Approximate values from a learned model for materials that may not exist (not simulated directly).

crystal & theory & remark & valence band offset E$_v$(InP) − E$_v$(Al$_{0.5}$Ga$_{0.5}$As) [eV] \\
\hline
InP/AlGaAs (Al fraction 0.5) interface, coherently strained to (001)-oriented GaAs$_{0.5625}$Sb$_{0.4375}$ & ML-HSE06 + spin-orbit coupling & this method failed a lab check & -0.29 \\